According to ML-HSE06, Ba₁₀Nd₂₀O₄₁ (Pm, monoclinic) (remark: 4f levels left out) has an estimated energy gap of 4.2 eV.

According to ML-HSE06, C15H13N3O4 (P21) has an estimated energy gap of 3.1 eV.

According to ML-HSE06, Bi₈Pb₃Sr₉O₃₆ (R3, rhombohedral) has an estimated energy gap of 1.8 eV.

According to ML-HSE06, RhPd₂Co (P4/mmm, tetragonal) has an estimated energy gap of 0.0 eV.

At the ML-HSE06 level, C11H15Br5OW2 (P-1) shows an estimated energy gap of 1.9 eV.

According to ML-HSE06, SiB₂S (I-42d, tetragonal) has an estimated energy gap of 1.6 eV.

At the ML-HSE06 level, KRb₄CuO₂Mo (P4/mmm, tetragonal) shows an estimated energy gap of 0.0 eV.

According to ML-G0W0 with spin-orbit coupling, In₃Cd₅LiTe₉Se (P-3, trigonal) has an estimated energy gap of 1.6 eV.

At the ML-HSE06 level, LaCs₂Br₅ (Pnma, orthorhombic) shows an estimated energy gap of 5.2 eV.

According to ML-HSE06, InBaSiN₃ (C2/m, monoclinic) has an estimated energy gap of 2.8 eV.

At the ML-evGW0 level, KRbFe2S4 (C2) shows an estimated energy gap of 2.7 eV.

At the ML-HSE06 level, ScZrSe (Pmna, orthorhombic) shows an estimated energy gap of 0.0 eV.

At the ML-DD-r2SCANH with spin-orbit coupling level, Tl₂MgSb₂S₂Cl₆ (C2, monoclinic) shows an estimated energy gap of 3.3 eV.

At the ML-HSE06 level, ZnCuAgSiS₄ (Pc, monoclinic) shows an estimated energy gap of 2.8 eV.

According to ML-HSE06, BiPt₂AgSb (Amm2, orthorhombic) has an estimated energy gap of 0.0 eV.

According to ML-DD-RSH-CAM, Sc₂GdLaO₆ (P2₁/m, monoclinic) has an estimated energy gap of 7.1 eV.

At the ML-HSE06 level, Ga₂GeTe (P-4m2, tetragonal) shows an estimated energy gap of 0.7 eV.

At the ML-HSE06 level, Be₃Cd₅Te₈ (P-4, tetragonal) shows an estimated energy gap of 2.4 eV.

According to ML-DD-RSH-CAM with spin-orbit coupling, Zn₂HgMgTe₄ (P-43m, cubic) has an estimated energy gap of 1.8 eV.

At the ML-HSE06 level, InNiFe₂N (P4/mmm, tetragonal) shows an estimated energy gap of 0.0 eV.

According to ML-HSE06, InCuPSe3 (P21/c) has an estimated energy gap of 1.8 eV.

According to ML-HSE06, C5H15Cl2NPW (P-1) has an estimated energy gap of 2.9 eV.

According to ML-HSE06, CsYTe3PAu2 (P21/c) has an estimated energy gap of 0.5 eV.

According to ML-G0W0 with spin-orbit coupling, Ac₂O₄ (C2/m, monoclinic) has an estimated energy gap of 5.8 eV.

According to ML-HSE06, MnHf₂KO₆ (P2₁/c, monoclinic) has an estimated energy gap of 3.0 eV.

According to ML-DD-RSH-CAM with spin-orbit coupling, Na4Zn3S5 (Pnma) has an estimated energy gap of 4.2 eV.

According to ML-HSE06+D3, HgGeO3 (R-3) has an estimated energy gap of 2.0 eV.

According to ML-HSE06, AsOCl3 (Pnma) has an estimated energy gap of 4.0 eV.

According to ML-HSE06, K3TaS4 (Pnma) has an estimated energy gap of 3.8 eV.

According to ML-HSE06, K₂(H₆TeO₆)(CO₃)₂·2H₂O (P2₁/c, monoclinic) has an estimated energy gap of 5.5 eV.

At the ML-HSE06 level, Pt₁₂NiO₁₆ (P-1, triclinic) shows an estimated energy gap of 0.0 eV.

At the ML-HSE06 level, MgW6O12 (R-3) shows an estimated energy gap of 2.7 eV.